Surrogate-model predictions (not calculations)

YCoIn5 (space group P4/mmm), neutral Co vacancy, Co-rich by ML-r2SCAN meta-GGA → formation enthalpy 0.25 eV
melt-quenched amorphous Te₀.₅₁In₀.₂₇Se₀.₂₂ by ML-r2SCAN+rVV10 (remark: a learned potential made the glass) → Young modulus 24.5 GPa
NaLa₃GeSe₃ (space group I4₁32) by ML-HSEsol → estimated bandgap energy 0.42 eV
NaNb3V3Sb3O22 (space group R32) by ML-r2SCAN meta-GGA → clamped-ion permittivity ε_∞ computed with the r2SCAN functional 4.15